Task: estimate the ML-r2SCAN+rVV10 result for Pm-3m SrTiO3(110) on Fm-3m GeTe(100).
Answer: interface dipole -0.62 eV